Machine-learning estimates, not calculations

Task: estimate the estimated HSE result for C on Hf's site next to interstitial Be in monoclinic HfO2 [P21/c] (remark: shallow levels aren't counted).
Answer: trap level Et − Ev (4-/3-) 5.22 eV

Task: estimate the ML-predicted HSE result for a pair made of Al incorporated on the Si sublattice and Y incorporated on the Si sublattice in alpha-quartz silicon(IV) oxide (remark: shallow levels aren't counted).
Answer: trap level Et − Ev (2-/-) 3.71 eV